{"compound": "Ba3Sr3W2O12", "space_group": "P21, no. 4", "method": "ML-HSE06", "electronic polarizability [Å³ per formula unit]": 34.0}
{"compound": "La6MoWO15", "space_group": "R-3", "method": "ML-r²SCAN", "electronic polarizability [Å³ per formula unit]": 42.8}
{"compound": "La4Cu4O4Te3S", "space_group": "P4mm", "method": "ML-r²SCAN", "electronic polarizability [Å³ per formula unit]": 49.3}
{"compound": "KAg2TaO4", "space_group": "Ama2, no. 40", "method": "ML-HSE06", "electronic polarizability [Å³ per formula unit]": 14.9}
{"compound": "Sr2Mg2P3", "space_group": "C2/m, no. 12", "method": "ML-r2SCAN and r2SCAN+rVV10", "electronic polarizability [Å³ per formula unit]": 27.4}
{"compound": "Cr10Cu2Ni3O20", "space_group": "P21/m", "method": "ML-HSE06", "electronic polarizability [Å³ per formula unit]": 46.1}
{"compound": "CrCO4", "space_group": "P21, no. 4", "method": "ML-r2SCAN+U and HSE06", "electronic polarizability [Å³ per formula unit]": 7.3}
{"compound": "La4N2S3", "space_group": "C2/c, no. 15", "method": "ML-r2SCAN and r2SCAN+rVV10", "electronic polarizability [Å³ per formula unit]": 31.8}
{"compound": "CsAsF6", "space_group": "R-3", "method": "ML-r²SCAN", "electronic polarizability [Å³ per formula unit]": 7.9}
{"compound": "BaSi6ON8", "space_group": "Imm2", "method": "ML-HSE06", "electronic polarizability [Å³ per formula unit]": 22.5}
{"compound": "Y2HfSnO7", "space_group": "Pmm2, no. 25", "method": "ML-HSE06", "electronic polarizability [Å³ per formula unit]": 16.6}
{"compound": "Ba2CaTe3S", "space_group": "P21", "method": "ML-r2SCAN and r2SCAN+rVV10", "electronic polarizability [Å³ per formula unit]": 39.0}
{"compound": "Rb2Pb3(CO3)3F2", "space_group": "P63/mmc, no. 194", "method": "ML-HSE06", "electronic polarizability [Å³ per formula unit]": 28.6}
{"compound": "Ra2Zn11CdSe2S12", "space_group": "P21/c, no. 14", "method": "ML-HSE06", "electronic polarizability [Å³ per formula unit]": 63.9}
{"compound": "Ge2O3(SeO4)", "space_group": "Pmn21, no. 31", "method": "ML-r2SCAN and r2SCAN+rVV10", "electronic polarizability [Å³ per formula unit]": 13.4}
{"compound": "SrZnO3", "space_group": "P63mc", "method": "ML-r2SCAN+U", "electronic polarizability [Å³ per formula unit]": 7.4}
{"compound": "CaCu2S2", "space_group": "Pnma, no. 62", "method": "ML-HSE06", "electronic polarizability [Å³ per formula unit]": 13.5}
{"compound": "Gd3WO6Cl3", "space_group": "P63/m", "method": "ML-r²SCAN", "electronic polarizability [Å³ per formula unit]": 24.9}
{"compound": "Bi11Y5O24", "space_group": "C2, no. 5", "method": "ML-r2SCAN and HSE06", "electronic polarizability [Å³ per formula unit]": 85}
{"compound": "LiIn2AlSb2Te2", "space_group": "P-421m, no. 113", "method": "ML-HSE06", "electronic polarizability [Å³ per formula unit]": 45.2}
{"compound": "nickel(II) hexafluorosilicate", "space_group": "R-3, no. 148", "method": "ML-r2SCAN+U and HSE06", "electronic polarizability [Å³ per formula unit]": 5.70}
{"compound": "Ga5As3Se2S", "space_group": "Pmm2, no. 25", "method": "ML-r²SCAN", "electronic polarizability [Å³ per formula unit]": 43.5}
{"compound": "YCo(CO3)2", "space_group": "Pmm2, no. 25", "method": "ML-HSE06", "electronic polarizability [Å³ per formula unit]": 10.8}
{"compound": "AlTa3O9", "space_group": "C2/c, no. 15", "method": "ML-HSE06", "electronic polarizability [Å³ per formula unit]": 20.1}